crystal; theory; remark; result
KSb0.75Nb0.25O3/Ca0.5Pb0.5Sn0.5Ti0.5O3 interface (substrate: Y0.5Bi0.5GaO3(001)); an ML model of a dielectric-dependent hybrid+SOC; this method failed a lab check; barrier height for electrons going from KNb0.25Sb0.75O3 to Ca0.5Pb0.5Sn0.5Ti0.5O3 1.6 eV
amorphous Si60Al37La3 oxynitride with 37% N; ML-r²SCAN; a learned potential made the glass; predicted band gap including tail states 3.3 eV
Pd(111)/GaSe monolayer; ML-r2SCAN+rVV10 with HSE06 band edges; this method failed a lab check; electron Schottky barrier 1.2 eV
ZrGe on ZnSe(110); ML-r²SCAN; -; interface energy per unit area 0.1 J/m²